Estimates, from a fitted model

Columns: ML-estimated band-gap energy [electron volts]; ML-estimated shear modulus G [gigapascals]
Cs1 I3 Mg1: 4.77 6.0
B1 Si1: 1.36 130
RbErCa0.4Zn0.6Te3: 1.80 14
Sc0.7V0.3N0.87O0.1: 1.18 120
WO2.38F0.62: 3.38 69
Al2 Ba1 S4: 5.01 21
monoclinic O4 Sc2 V1 (C2/m): 2.14 78
orthorhombic BaZrS0.74Se2.26 (Pnma): 1.40 30
RbPr1.2Nd0.8Ag3Te5: 1.11 18
Cs4Cu0.6Co0.4Sb2Cl12: 1.64 7.0
Cr1.8W0.2O3: 2.63 120
BaCu2Ge0.29O4Sn0.71: 2.11 33
CeTlS3: 1.70 19
I4 Li1 O12 Sc1: 4.43 21
As2 Bi1 S6 Tl1: 1.56 14
Rb2MnO3: 1.56 21
Ca2 Fe3 H13 O13: 2.69 34
Bi2Te0.34S2.66: 0.66 20
chalcopyrite MgSb2Si: 1.37 22
Mo1 O4 Se4 Y4: 0.73 43
SnZr0.22Ti0.78Se3: 0.69 19
Pt1 S7 Sb3 Tl3: 1.28 14
As4 Bi2 Nd8 S25: 1.84 24
SrYb1.18Eu0.82O4: 4.00 61
TlErSe1.84S0.16 (R-3m): 1.52 24
Bi3TaSe7: 0.45 19
Bi1 P3 Rb4 Se7: 1.54 9
KZnSbTe4: 0.96 8
SbAsTeSe1.95S0.05: 0.69 17
Ag4 As1 In3 S9 Sr1: 1.90 18
Ag1 Ga1 Mg2 Se4: 2.45 17
NaSbSe1.6S0.4: 1.43 12